Estimates, from a fitted model

# ML-estimated forbidden gap [eV]; ML-estimated volume per atom [Å³]; ML-estimated ΔH_f [eV/atom]; ML-estimated bulk modulus K [GPa]; ML-estimated high-frequency relative permittivity
YTi0.95V0.05O3: 1.4 11.5 -3.6 171 4.37
ZnO0.87S0.13: 2.9 13.0 -1.7 126 3.94
Pb0.4Ca0.12Mn0.18Sr0.3MoO4: 2.4 14.3 -2.2 70 4.50
Cd4GeS6Mn0.0008Co0.0043: 2.5 23 -0.68 45.9 5.6
CaNbPO2: 1.1 15.0 -2.5 113 8.5
CaY2NiO5: 2.7 12.4 -3.1 143 4.09
Li3Al3SnPbS9: 2.7 22 -1.2 34.7 5.3
YGa2RhO6: 2.4 11.4 -2.4 174 4.45
Pr3TlTeO9: 2.9 14.0 -2.6 139 4.32
Cs0.8Na0.2YbO2: 4.2 17.3 -3.0 80 3.56
Sr3Li6P2O11: 6.8 11.4 -2.9 84 2.79
YScS3: 2.2 21 -2.3 78 6.8
K5ClO6: 4.1 17.7 -1.4 31.3 2.26
CuEu2VSe4: 1.4 23 -1.4 50.0 8.7
Gd2SiTe4: 0.78 31 -1.1 40.6 11.7
Ag6CrF12: 1.8 14.4 -1.5 46.6 3.79